| crystal | space group | functional | ratio of bulk to shear moduli (K/G) |
|---|---|---|---|
| Mg7Hf(BO3)6 | R-3, #148 | ML-DFT-r2SCAN | 1.75 |
| Ba7AgGa5Se15 | P31c, #159 | ML-r2SCAN+rVV10 | 2.32 |
| Pt9In2Bi | P4/mmm, #123 | ML-DFT-r2SCAN | 3.53 |
| CaRh2GaCu | P4/nmm, #129 | ML-DFT-r2SCAN | 3.33 |
| Sr2Al2Ag3 | C2/m, #12 | ML-DFT-r2SCAN | 2.21 |
| Ca2ZnSi | Amm2, #38 | ML-DFT-r2SCAN | 1.39 |
| YAlS2 | P21/c, #14 | ML-DFT-r2SCAN | 1.66 |
| ThAl4 | I4/mmm | ML-DFT-r2SCAN | 2.79 |